The ML-estimated lattice constant a of HoTe0.0015Se1.01O0.0135 [Fm-3m], for what it's worth, is 0.575 nm. The ML-estimated lattice constant a of Pd4BaSb12 [Im-3], for what it's worth, is 0.99 nm.